Estimates only: a machine-learned model predicted what each named method would give, and no value below is a calculation or measurement. Some random noise has been added.

The predicted energy of segregation (dopant at the optimal interface site minus dopant in the semiconductor) for one Ag atom in an interstitial position at the Si(100) face beneath a layer of HfGe (FeB type) (remark: an idealized interface), using ML-predicted DFT-r2SCAN, is -2.6 eV.
Using ML-predicted r2SCAN+rVV10, we find that the relaxed work of separation (impurity left on the energetically preferred surface) for the interface between Cu(001) and V-terminated V₂AlC(0001) containing B impurities at 1.2e15 cm⁻² (remark: this method has passed no lab check, and failed one on pairs that react) is 3.60 J m-2.
When the Rh(111)/α-cristobalite-structured SiO₂(101) junction incorporating 9.8e14 atoms/cm² of O (remark: not checked against measurements) is treated with ML-predicted DFT-r2SCAN, the relaxed work of adhesion is 0.0 J m-2.
With ML-predicted DFT-r2SCAN, the work of adhesion (energy per area to part the interface into relaxed surfaces, leaving the impurity where the energy is lower) for the In(101)/WSi₂(001) junction incorporating S impurities at 8.5e14 cm⁻² (remark: not checked against measurements) is 0.39 J m-2.
Within ML-predicted DFT-r2SCAN, the relaxed separation work for a film of Rh(001) on CaF₂(111) with Cr at an areal density of 5.9 nm^-2 at the interface (remark: not checked against measurements) comes to about 1.0 J m-2.
For Bi incorporated on the O sublattice next to Cl incorporated on the O sublattice in B4 ZnO, ML-predicted DFT-HSE06 gives the pair binding energy for neutral defects (energy cost of separating the pair) as 0.83 eV.
Estimated interstitial-to-cluster binding energy for one C atom in an interstitial position held at the dopant-decorated vacancy Sb4V in α-germanium (remark: all defects neutral) (ML-predicted DFT-HSE06): about 1.1 eV.
The segregation energy that ML-predicted DFT-r2SCAN assigns to Sn on the Si sublattice located at the SiGe(100)/ScIn₃ boundary (remark: an idealized interface) is about -0.03 eV.
For reference, the ML-predicted DFT-r2SCAN dopant segregation energy (best interface site relative to the semiconductor interior, negative if the interface is preferred) for the NiAs₂ (relaxed from COD 9012572)/Ge(100) heterointerface hosting Zn at a site normally held by Ge (remark: an idealized interface) is -0.76 eV.
ML-predicted DFT-r2SCAN relaxed interfacial work of separation for the Co(0001)/baddeleyite-structured HfO₂(111) boundary decorated with F at 8.2 atoms per nm² (remark: not checked against measurements): 1.3 J m-2.
Property: interface segregation energy (lowest-energy interface site minus semiconductor bulk site); system: the a-HfSiO₄/Si(100) interface with one C atom in place of a host Si atom (remark: an idealized interface; a learned potential made the glass); ML-predicted DFT-r2SCAN value: about -0.70 eV.
ML-predicted DFT-r2SCAN predicts the relaxed work of separation (cost per unit area of detaching the film, with the impurity on the more favourable face) for Pb(001)/TaSi₂(101̄1) with Cl at a coverage of 1.22 ML between film and substrate (remark: not checked against measurements) to be 0.2 J m-2.
